glassy TiZrC (atomic ratio Ti:Zr:C = 23:10:67, 2.787 g/cc) by ML-r²SCAN+rVV10 (remark: a learned potential made the glass; the potential biases the coordination) → average CN 4.5
glassy NiH (atomic ratio Ni:H = 73:27, 2.168 g/cc) by ML-r²SCAN+rVV10 (remark: a learned potential made the glass; the potential biases the coordination) → average CN 8.7